Crystal	Symmetry	System	Functional	Remark	Result
orthorhombic magnesium orthosilicate (100) covered by orthorhombic iron diarsenide (001)	-	-	ML-r²SCAN+rVV10 with HSE06 band edges	-	valence band offset Ev(film) − Ev(substrate) 3.12 eV
Na2NdSmP8O24	C2/c, no. 15	-	ML-r2SCAN	-	electron effective mass m* 0.56 m_e
Fm-3m Ir(100) on Pm-3n Nb3Au(110)	-	-	ML-r²SCAN+rVV10	this method failed a lab check	work of separation per unit area 6.59 J m-2
bilayer FeLu2Se4	-	-	ML-r²SCAN+rVV10	this method failed a lab check	separation energy per unit area 0.309 J m-2
rhombohedral IGZO(11-20) covered by hexagonal cadmium bromide (0001) [4H polytype]	-	-	ML-r²SCAN+rVV10 with HSE06 band edges	-	valence band offset Ev(film) − Ev(substrate) -1.19 eV
β-Al0.5In0.25Ga1.25O3/β-Al1.5Ga0.5O3 heterojunction (substrate: β-Al0.25In0.25Ga1.5O3(010))	-	-	an ML model of a dielectric-dependent hybrid+SOC	this method failed a lab check	valence band offset Ev(first layer) − Ev(second layer) 0.23 eV
Sr3CaCd3PbCl16	I4/mmm, no. 139	-	ML-HSE06	-	predicted Eg 4.70 eV
Fm-3m LuS(100) on I-42m Cu2HgSiTe4(001)	-	-	ML-r²SCAN+rVV10 with HSE06 band edges	this method failed a lab check	electron injection barrier 0.18 eV
K2RbMg4TlF12	P4/mmm, no. 123	(100) surface plane, from the bulk band edges	ML-HSE06	-	valence band maximum below the vacuum level 7.24 eV
Pr2NiO4	Cmce, no. 64	nickel vacancy migration, ion charge: 2, path: the easiest	ML-r²SCAN+U on a learned potential's paths	-	migration energy barrier 4.01 eV
lead(111) bonded to barium fluoride (111)	-	-	ML-r²SCAN+rVV10 with HSE06 band edges	-	electron injection barrier 3.37 eV
Ca3CdOP2	P4/mmm, no. 123	(110) surface plane, from the bulk band edges	ML-r2SCAN	-	valence band maximum below the vacuum level 3.12 eV
gallium antimonide/MgS0.125Se0.625Te0.25 heterojunction (substrate: In0.125Ga0.875As(001))	-	-	ML-HSE06+SOC	this method failed a lab check	valence band offset Ev(first layer) − Ev(second layer) 2.09 eV
TaNi2Ga/CdZnTe2(110) interface	-	-	ML-r2SCAN	-	interface energy 0.96 J m-2
SrZn2Hg6O9	Fdd2, no. 43	-	ML-r2SCAN	-	ε∞ 5.95
MoMn on amorphous ZrO2	-	-	ML-r2SCAN	a learned potential made the glass	W_sep (unrelaxed) 3.01 J m-2
ScSb (scandium monoantimonide)	F-43m, no. 216	-	ML-HSE06 with spin-orbit coupling where it matters, averaged at 300 K, over all directions	-	average hole effective mass (HSE06) 1.29 m_e
glassy Hf0.52Zr0.36Ca0.12O0.863N0.678	-	-	ML-r²SCAN with HSE06's shift	a learned potential made the glass; this method failed a lab check	predicted Tauc gap 3.23 eV
Pt2GaSi	Pmmn, no. 59	-	ML-r2SCAN	-	plasma frequency ωp 6.42 eV
Mg14AlSi	Amm2, no. 38	(011) surface plane	ML-r2SCAN	-	r2SCAN-calculated chlorine adsorption energy ΔE_Cl -2.14 eV
lanthanum silicon aluminum oxide glass (Si/(La+Si+Al) = 0.3, Al/(La+Si+Al) = 0.25)	-	-	an ML model of a learned potential	-	mass per unit volume 4.50 g/cm3
SrPtZn	Pnma, no. 62	(101) surface plane	ML-r2SCAN	-	WF 2.41 eV
LaCoPd4	Cmmm, no. 65	-	ML-r2SCAN	-	plasma frequency ωp 3.77 eV
platinum(001) bonded to tungsten carbide-type tantalum nitride (10−10)	-	-	ML-r²SCAN+rVV10	this method failed a lab check	interface separation energy 2.78 J m-2
antifluorite diberyllium carbide	-	hydrogen interstitial	ML-HSE06	further charges may be stable	transition level ε(+1/0) measured from the VBM 1.65 eV
1L titanium trisulfide supported on tin(100)	-	-	ML-r²SCAN+rVV10	-	Wad (unrelaxed) 0.43 J m-2
TiW4	C2/m, no. 12	(100) surface plane	ML-r2SCAN	-	surface formation energy 3.47 J m-2
Pb(111) on HfSiO4(101) (zircon structure)	-	-	ML-r²SCAN+rVV10	this method failed a lab check	interface separation energy 0.67 J m-2
LiAgO	Cmcm, no. 63	(101) surface plane, from the bulk band edges	ML-r2SCAN	-	valence band maximum below the vacuum level 4.47 eV
InAlBiAs	I212121, no. 24	(010) surface plane	ML-r²SCAN+D4	-	WF 4.43 eV
BeGa2Se4	I-42m, no. 121	(103) surface plane	ML-r²SCAN+rVV10	-	valence band maximum below the vacuum level 6.10 eV
amorphous S10Si14Te76	-	-	ML-r²SCAN+D3	a learned potential made the glass	formation energy per atom 0.00 eV atom⁻¹